These calculated values have been blurred a little, so none is exact

Crystal & Space group & System & Theory & Binding energy (positive if they attract) (C_O(-2) + Zr_Hf(0) → C_O–Zr_Hf(-2)) [eV] \\
\hline
monoclinic HfO2 & P21/c & C_O substitution next to Zr at a Hf site & approximate HSE06 & -0.22 \\